Task: estimate the ML-r2SCAN+rVV10 result for Mg2CdTe3 (space group P-43m).
Answer: mean lattice thermal conductivity with one isotope of each element at 300 K by the Boltzmann equation in r2SCAN 6 W/(m K)

Q: What does ML-r2SCAN+U give for Ni$_{7}$FeB$_{2}$P$_{2}$O$_{17}$ (space group C2, monoclinic) (at 300 K)?
A: The isotopically pure lattice thermal conductivity is 6 W/(m K).

Task: estimate the ML-r2SCAN+rVV10 result for Al3Cd2Te2Se3 (space group Cm).
Answer: mean lattice thermal conductivity with one isotope of each element at 300 K by the Boltzmann equation in r2SCAN 4 W/(m K)

Q: What does ML-DFT-r2SCAN give for Sc$_{4}$C$_{3}$ (space group I$\bar{4}$3d, cubic) (temperature: 300)?
A: The mean lattice thermal conductivity with one isotope of each element at 300 K by the Boltzmann equation in r2SCAN is 11 W/(m K).

Q: What does ML-r2SCAN+rVV10 give for TlLa$_{2}$CsSe$_{4}$ (space group Cmcm, orthorhombic) (at 300 K)?
A: The isotopically pure lattice thermal conductivity is 1.1 W/(m K).

Q: What does ML-DFT-r2SCAN give for ScCuSrSe$_{3}$ (space group P2$_{1}$/m, monoclinic)?
A: The mean lattice thermal conductivity with one isotope of each element at 300 K by the Boltzmann equation in r2SCAN is 2.0 W/(m K).

Task: estimate the ML-r2SCAN+rVV10 result for Cd$_{2}$HgS$_{3}$ (space group Cmc2$_{1}$, orthorhombic) (at 300 K).
Answer: isotopically pure lattice thermal conductivity 1.1 W/(m K)

Task: estimate the ML-DFT-r2SCAN result for TaBiLa$_{2}$O$_{7}$ (space group C222$_{1}$, orthorhombic) (at 300 K).
Answer: isotopically pure lattice thermal conductivity 1.6 W/(m K)

Q: What does ML-r2SCAN+rVV10 give for MgAg$_{2}$SiSe$_{4}$ (space group I$\bar{4}$2m, tetragonal) (at 300 K)?
A: The isotopically pure lattice thermal conductivity is 0.7 W/(m K).

Q: What does ML-DFT-r2SCAN give for Sr3Si2CO9 (space group P4122) (at 300 K)?
A: The isotopically pure lattice thermal conductivity is 1.2 W/(m K).

Q: What does ML-r2SCAN+U give for ScYNiO$_{4}$ (space group Imma, orthorhombic) (at 300 K)?
A: The isotopically pure lattice thermal conductivity is 12 W/(m K).

Q: What does ML-DFT-r2SCAN give for InCaON (space group Pca2$_{1}$, orthorhombic)?
A: The mean lattice thermal conductivity with one isotope of each element at 300 K by the Boltzmann equation in r2SCAN is 14 W/(m K).

Q: What does ML-DFT-r2SCAN give for SnCo$_{2}$Cd$_{4}$GeSe$_{8}$ (space group I$\bar{4}$2m, tetragonal) (at 300 K)?
A: The isotopically pure lattice thermal conductivity is 2.3 W/(m K).

Q: What does ML-r2SCAN+rVV10 give for K$_{5}$AsPb$_{2}$S$_{6}$ (space group P2$_{1}$3, cubic)?
A: The mean lattice thermal conductivity with one isotope of each element at 300 K by the Boltzmann equation in r2SCAN is 0.4 W/(m K).

Q: What does ML-DFT-r2SCAN give for AgCuIn2Se4 (space group I-4)?
A: The mean lattice thermal conductivity with one isotope of each element at 300 K by the Boltzmann equation in r2SCAN is 2.0 W/(m K).

Q: What does ML-DFT-r2SCAN give for ScTlF$_{4}$ (space group C2/c, monoclinic)?
A: The mean lattice thermal conductivity with one isotope of each element at 300 K by the Boltzmann equation in r2SCAN is 1.1 W/(m K).

Q: What does ML-DFT-r2SCAN give for Ca3TeF3 (space group R-3) (at 300 K)?
A: The isotopically pure lattice thermal conductivity is 2.4 W/(m K).

Task: estimate the ML-r2SCAN+rVV10 result for SrB$_{2}$Se$_{6}$ (space group Cmce, orthorhombic).
Answer: mean lattice thermal conductivity with one isotope of each element at 300 K by the Boltzmann equation in r2SCAN 0.6 W/(m K)

Task: estimate the ML-r2SCAN+rVV10 result for Al5BiP4 (space group I-4).
Answer: mean lattice thermal conductivity with one isotope of each element at 300 K by the Boltzmann equation in r2SCAN 24 W/(m K)

Task: estimate the ML-DFT-r2SCAN result for Zn$_{2}$HgO$_{3}$ (space group R$\bar{3}$m, rhombohedral) (at 300 K).
Answer: isotopically pure lattice thermal conductivity 8 W/(m K)

Q: What does ML-DFT-r2SCAN give for V$_{7}$CoBi$_{8}$O$_{32}$ (space group P1, triclinic)?
A: The mean lattice thermal conductivity with one isotope of each element at 300 K by the Boltzmann equation in r2SCAN is 1.2 W/(m K).

Task: estimate the ML-DFT-r2SCAN result for PtNi$_{2}$Na$_{2}$O$_{6}$ (space group C2/m, monoclinic) (at 300 K).
Answer: isotopically pure lattice thermal conductivity 10 W/(m K)

Task: estimate the ML-r2SCAN+U result for NiCu$_{2}$O$_{3}$ (space group Pmmn, orthorhombic) (at 300 K).
Answer: isotopically pure lattice thermal conductivity 19 W/(m K)

Task: estimate the ML-DFT-r2SCAN result for Cs2Cd6S7 (space group P-421m).
Answer: mean lattice thermal conductivity with one isotope of each element at 300 K by the Boltzmann equation in r2SCAN 1.0 W/(m K)